Predictions of a model fitted to DFT (not simulated directly).

Calculations on Ba2PtH4 (space group Pmmn) with ML-r2SCAN+rVV10 yield an electron band mass of 0.67 m_e.

Calculations on Li7Co3W2O16 (space group P2_1/c) with ML-r²SCAN yield an electron band mass of 9.0 m_e.

With ML-r2SCAN+U, we obtain for YFe3CuSiB4O15 (space group C2/c) an electron band mass of 24.7 m_e.

With ML-r²SCAN, we obtain for BaSr2F7 (space group C2/m) an electron band mass of 14.5 m_e.

With ML-r2SCAN+rVV10, we obtain for Sc3Al4BiSe12 (space group Pnma) an electron band mass of 2.05 m_e.

Calculations on SnFe2F6 (space group I4/mmm) with ML-r²SCAN yield an electron band mass of 0.79 m_e.

Calculations on Rh3Se2SO12F3 (space group P-1) with ML-r²SCAN yield an electron band mass of 3.4 m_e.

With ML-r²SCAN, we obtain for Pu(TeO3)2 (space group P2_1/c) an electron band mass of 29 m_e.

With ML-r2SCAN+rVV10, we obtain for C8H13BrN2O4Pd (space group P2_1/m) an electron band mass of 11.2 m_e.

With ML-r2SCAN+rVV10, we obtain for FrTiTe2 (space group C2/c) an electron band mass of 2.21 m_e.

Calculations on KTbNb6Cl18 (space group P-31c) with ML-r2SCAN+rVV10 yield an electron band mass of 15.4 m_e.

Calculations on C8H13NO2 (space group P2_1) with ML-r2SCAN+rVV10 yield an electron band mass of 5.8 m_e.

With ML-r2SCAN+rVV10, we obtain for Cs3RbZr2Br8Cl4 (space group I4/mmm) an electron band mass of 2.41 m_e.

With ML-r2SCAN+rVV10, we obtain for Li2PrGaS4 (space group I-42m) an electron band mass of 0.50 m_e.

With ML-r2SCAN+rVV10, we obtain for Al2Se2BrCl (space group Pmm2) an electron band mass of 0.36 m_e.

Calculations on KCrW2O8 (space group C2/c) with ML-r2SCAN+U yield an electron band mass of 3.8 m_e.

With ML-r2SCAN+rVV10, we obtain for Sb19H16ClRh (space group C2) an electron band mass of 1.05 m_e.

With ML-r²SCAN, we obtain for AlPSe4 (space group P3_121) an electron band mass of 1.09 m_e.

Calculations on W2O5I2 (space group Fmm2) with ML-r2SCAN+U yield an electron band mass of 0.61 m_e.

Calculations on S6H6LiNO4 (space group P2_1/c) with ML-r2SCAN+rVV10 yield an electron band mass of 4.7 m_e.

Calculations on Sr5CeSc3H23 (space group P2_1/m) with ML-r²SCAN yield an electron band mass of 16.9 m_e.

With ML-r²SCAN, we obtain for Ca2AlN2H (space group Pnma) an electron band mass of 1.16 m_e.

Calculations on PH4FeBr3 (space group P1) with ML-r2SCAN+U+rVV10 yield an electron band mass of 21.0 m_e.

With ML-r2SCAN+U, we obtain for InScF6 (space group R-3) an electron band mass of 0.70 m_e.

Calculations on Fe2NiPdO6 (space group P2_1/c) with ML-r2SCAN+U yield an electron band mass of 3.1 m_e.

With ML-r²SCAN, we obtain for SmPS4 (space group I4_1/acd) an electron band mass of 1.90 m_e.

With ML-r2SCAN+rVV10, we obtain for LiMgInS3 (space group Imm2) an electron band mass of 0.37 m_e.

Calculations on TaCoReAg4MoO12 (space group P21/c) with ML-r2SCAN+U yield an electron band mass of 1.71 m_e.

Calculations on K2MnU3O11 (space group R-3c) with ML-r2SCAN+U yield an electron band mass of 16.7 m_e.

With ML-r²SCAN, we obtain for Ra6CuAg2WO13 (space group I4/mmm) an electron band mass of 1.08 m_e.

Calculations on Al2GeTe (space group I-42d) (carriers: electrons) with ML-HSE06 with spin-orbit coupling where it matters, over all directions yield an electron band mass of 0.37 m_e.

With ML-r2SCAN+rVV10, we obtain for Be3SiSb2Te2 (space group P-4m2) an electron band mass of 0.36 m_e.